Within ML-RPBE, YNb₂Ru₂(001) surface in I4/mmm, no. 139 is found to have an adsorption energy of H by RPBE of -0.56 eV. the PbTiO₃/LaScO₃ heterojunction, strained to Ba₀.₅Sr₀.₅HfO₃ (001) was studied in an ML model of a dielectric-dependent hybrid + spin-orbit coupling (remark: this method failed a lab check), where its hole barrier from the first layer into the second equals 1.06 eV. Nb₂Se₃ on a β-Ga₂O₃(010) substrate was studied in ML-DFT-r2SCAN, where its interface energy equals 1.23 J/m². LiV3N4 in P63/mmc was studied in ML-DFT-r2SCAN, where its predicted band gap equals 0.00 eV.